{"formula": "ThIrBi", "sg": "F-43m", "xc": "ML-PBEsol", "bulk elastic modulus [GPa]": 121}
{"formula": "β-Ga2O3/β-Al1.25Ga0.75O3 on β-AlIn0.25Ga0.75O3(010)", "xc": "an ML model of a dielectric-dependent hybrid + SOC", "remark": "this method failed a lab check", "conduction band offset E_c(β-Al1.25Ga0.75O3) − E_c(β-Ga2O3) [eV]": 1.32}
{"formula": "ScZr3Al8", "sg": "R3m", "xc": "ML-r2SCAN", "Drude plasma frequency [eV]": 2.33}
{"formula": "CsNiThSe3", "sg": "P-1", "xc": "ML-r2SCAN and r2SCAN+rVV10", "electronic contribution to the dielectric constant": 6.57}
{"formula": "CuCd2GaPo4", "sg": "I-4", "xc": "ML-r2SCAN", "formation enthalpy [eV per atom]": -0.22}
{"formula": "AlAs0.8125Sb0.1875/In0.1875Al0.8125As0.625Sb0.375 on InP(001)", "xc": "ML-HSE06 + SOC", "remark": "this method failed a lab check", "valence band offset E_v(AlAs0.8125Sb0.1875) − E_v(In0.1875Al0.8125As0.625Sb0.375) [eV]": -0.23}
{"formula": "HfCa6Te4", "sg": "P-6m2", "case": "neutral Ca vacancy, Ca-rich", "xc": "ML-r2SCAN", "ΔE_f [eV]": 0.70}
{"formula": "β-AlIn0.25Ga0.75O3/β-Al1.25In0.25Ga0.5O3 heterojunction (substrate: β-Al1.5In0.25Ga0.25O3(010))", "xc": "an ML model of a dielectric-dependent hybrid + SOC", "remark": "this method failed a lab check", "conduction band offset E_c(β-Al1.25In0.25Ga0.5O3) − E_c(β-AlIn0.25Ga0.75O3) [eV]": 0.13}
{"formula": "amorphous Si36Mg33Y31 oxide", "xc": "ML-r2SCAN", "remark": "a learned potential made the glass", "predicted bandgap with tail states [eV]": 4.40}
{"formula": "CrFeCoAl", "sg": "P4/nmm", "xc": "ML-PBEsol", "intrinsic resistivity at 300 K [micro-ohm cm]": 59}
{"formula": "Ba6Mg9Bi3Sb4As3", "sg": "Cmc21", "xc": "ML-r2SCAN+rVV10", "modulus of rigidity (G) [GPa]": 25.8}
{"formula": "CaLa5TiSi2Pt3 (11-20)", "sg": "P6_3/mmc", "xc": "ML-r2SCAN", "surface energy per unit area [J/m^2]": 0.93}
{"formula": "β-Al0.5Ga1.5O3/β-Al0.75In0.5Ga0.75O3 on β-Al0.5Ga1.5O3(−201)", "xc": "an ML model of a dielectric-dependent hybrid + SOC", "remark": "this method failed a lab check", "valence band offset E_v(β-Al0.5Ga1.5O3) − E_v(β-Al0.75In0.5Ga0.75O3) [eV]": -0.37}
{"formula": "F-43m ZnS(110) on P6422 TaSi2(0001)", "xc": "ML-r2SCAN+rVV10", "remark": "this method failed a lab check", "work of interfacial separation [J/m^2]": 1.31}
{"formula": "a-SiCaON (26.8 at.% Si, 12.6 at.% Ca, 49 at.% O and 11.5 at.% N)", "xc": "ML-r2SCAN", "remark": "a learned potential made the glass", "ε(0)": 8.0}
{"formula": "Ca3Cu3Te2O12", "sg": "Ia-3d", "case": "Ca and Cu on each other's sites, charge: 0", "xc": "ML-r2SCAN", "site-exchange energy for two neighboring atoms [eV]": 2.67}
{"formula": "Ni2Sb (0001)", "sg": "P6_3/mmc", "xc": "ML-r2SCAN+rVV10", "workfunction [eV]": 4.51}
{"formula": "In0.6875Al0.25Ga0.0625P/In0.4375Al0.5Ga0.0625As on InP(001)", "xc": "ML-HSE06 + SOC", "remark": "this method failed a lab check", "conduction band offset E_c(In0.4375Al0.5Ga0.0625As) − E_c(In0.6875Al0.25Ga0.0625P) [eV]": -0.11}
{"formula": "Sc2HfTa2C4", "sg": "R-3m", "xc": "ML-r2SCAN", "formation enthalpy [eV per atom]": -0.83}
{"formula": "In0.0625Al0.0625Ga0.875N/AlP heterojunction (substrate: ZnO(0001))", "xc": "ML-HSE06 + SOC", "remark": "this method failed a lab check", "valence band offset E_v(In0.0625Al0.0625Ga0.875N) − E_v(AlP) [eV]": -0.24}
{"formula": "largely disordered HfTa/a-HfO2 stack, with 2 interfacial O atoms per nm²", "xc": "ML-r2SCAN", "remark": "a learned potential made the glass; this method failed a lab check", "metal gate effective work function [eV]": 3.62}
{"formula": "amorphous Si82Ca18 oxynitride with 61% N", "xc": "ML-r2SCAN+rVV10", "remark": "a learned potential made the glass", "E_form [eV per atom]": -1.85}
{"formula": "Ba3Ti2S7", "sg": "I4/mmm", "xc": "ML-r2SCAN and r2SCAN+rVV10", "electronic contribution to the dielectric constant": 10.0}
{"formula": "BiSb3Te6", "sg": "Cm", "case": "Ga-for-Bi substitution", "xc": "ML-HSE06", "remark": "further charges may be stable", "charge-state transition level (0/−) referenced to the VBM [eV]": 0.36}